Compound; Symmetry; Case; Theory; Remark; Result
cubic CeH6NaOs; F-43m; -; ML-r²SCAN; -; mdh* 30 m_0
RbSnS3; P-1; -; ML-r²SCAN+rVV10; -; CB1–CB2 separation 0.8 eV
orthorhombic IrNi4O3Rh10; Immm; -; ML-r²SCAN; -; maximum local spin magnetic moment μ_spin within a sphere 1.0 μ_B
monoclinic C6H6NiLiN4; P21/c; -; ML-r²SCAN+SOC; -; spin-splitting parameter α of the conduction band 0.000 eV Å
monoclinic LiO8TbW2; P2/c; 300 K; ML-r²SCAN; -; lattice heat diffusivity 0.7 mm²/s
tetragonal AgMn8; I4/mmm; -; ML-r²SCAN; -; reflectivity (633 nm) 48 %
BaSrCa2Pd; P4/mmm; -; ML-r²SCAN; -; reflectivity (650 nm) 59 %
orthorhombic Cr2HfO14U2; Ama2; point defect Cr_Hf; ML-DD-RSH-CAM; further charges may be stable; (+1/0) defect level below the bottom of the conduction band 2.8 eV
tetragonal AsMg2Pt; P4/mmm; -; ML-r²SCAN; -; largest principal value of ωp 8.4 eV
In0.3125Al0.4375Ga0.25As/AlAs1−xPx (x = 0.4375) interface, coherently strained to (001)-oriented GaAs; -; -; ML-HSE06+SOC; -; predicted bandgap of the second layer 1.9 eV
orthorhombic Cu3PSr; Imma; -; ML-r²SCAN; -; interband ε2 at 5 eV 5.5
orthorhombic Ag4Sn3Y2; Cmce; -; ML-r²SCAN; -; stiffness coefficient c12 58 GPa
GaCo3Ge2Pt3; Pmmm; -; ML-r²SCAN; -; energy of cohesion 4.9 eV/atom
monoclinic Br3CrIn; P21/c; -; ML-r²SCAN+U+rVV10 and HSE06; -; birefringence 0.10
monoclinic C10H20CuN2O6; P21/c; -; ML-r²SCAN+rVV10 shifted to the HSE06 gap; -; predicted energy difference ΔE (absorption onset minus band gap) 0.60 eV
tetragonal Ag3Ba2Bi4Hg; P-4m2; -; ML-r²SCAN+rVV10; -; lowest principal unscreened plasma frequency 0.8 eV